Machine-learning estimates, not calculations

1. GaSb (space group F-43m), Ge migration by the interstitial mechanism, zinc-blende, charge +2: estimated r2SCAN migration barrier 1.11 eV